Neural-network predictions (not simulated directly):

We ran ML-r2SCAN on intermetallic Mg$_3$In$_4$Pt$_{24}$Rh in #230 and found that its energy of formation is -0.46 eV per atom.
We ran ML-r2SCAN on a dilute In dopant in Mn in #194 and found that its heat of solution from its element is 0.02 eV.
We ran ML-r2SCAN on a-Si$_{0.68}$B$_{0.26}$Hf$_{0.06}$O$_{0.51}$N$_{0.91}$ (remark: a learned potential made the glass) and found that its static dielectric constant is 7.02.
When Ba$_4$Au$_3$O$_{20}$ (barium gold oxide) in #131 is calculated with ML-r2SCAN (remark: without LO-TO splitting), the top optical phonon is 1065 cm⁻¹.
We ran ML-r2SCAN on MgMnSe$_2$ (magnesium manganese selenide) in #123 (remark: without LO-TO splitting) and found that its top optical phonon is 222 cm⁻¹.
When the intermetallic ScZn$_3$(010) surface in #59 is calculated with ML-r2SCAN, the work function is 4.09 eV.
We ran ML-r2SCAN on a-HfO$_2$-SrO-SiO$_2$-ZrO$_2$ (molar ratio 45:34:14:7) (remark: a learned potential made the glass) and found that its static dielectric constant is 14.1.
When ScSb$_2$VS$_6$ in #146 (at 300 K) is calculated with ML-r²SCAN+U, the isotopically pure lattice thermal conductivity is 1.79 W/(m K).